Wherever a method is named below, the value is a machine-learned estimate of what it would give, not a calculation or measurement. Some random noise has been added.

At the estimated r2SCAN level, the work of separation after relaxation for the In(101)/4H-structured SiC(112̄0) interface after the addition of C at an areal density of 4.7 nm^-2 (remark: not checked against measurements) is about 1.2 J m⁻².
In estimated r2SCAN, the interface segregation energy (lowest-energy interface site minus semiconductor bulk site) associated with the S_Si substitutional defect in the interfacial region of Ni₂B (relaxed from COD 1511265)/Si(100) (remark: an idealized interface) is -1.7 eV.
We report the estimated HSE06 binding energy (positive if they attract) (between neutral defects) for a defect pair of a substitutional Br impurity at the O site and a substitutional Au impurity at the Ge site in quartz-type GeO₂ as about 4.6 eV.
For the relaxed separation energy per unit area of the Pd(111)/RuO₂(100) interface with 2.9 O atoms per square nanometre (remark: not checked against measurements), estimated r2SCAN yields 1.4 J m⁻².
The estimated HSE06 binding energy (positive if they attract) (between neutral defects) for F on O's site next to interstitial Fe in β-Ga2O3 (C2/m) is -0.3 eV.
Entry for Pt at an interstitial site located at the Si(110)/Be₅Au boundary (remark: an idealized interface): estimated r2SCAN interface segregation energy = -2.0 eV.
For the Ni(111)/baddeleyite-structured ZrO₂(001) stack with S impurities at 2.5e14 cm⁻² between the layers (remark: not checked against measurements), estimated r2SCAN gives the relaxed separation work (lower of the values for leaving the impurity on the film or on the substrate) as about 0.61 J m⁻².
The estimated r2SCAN+rVV10 number for the relaxed interfacial work of separation of the TiN(001)/NbB(010) stack with 7.2e14 atoms/cm² of N between the layers (remark: this method has passed no lab check, and failed one on pairs that react) is 1.1 J m⁻².
Density functional theory with estimated r2SCAN puts the bulk-to-interface transfer energy (dopant energy at the best interface site minus that in the semiconductor) for Mg on the Si sublattice placed at the Ni₃Ge-on-Si(110) interface (remark: an idealized interface) at -2.87 eV.
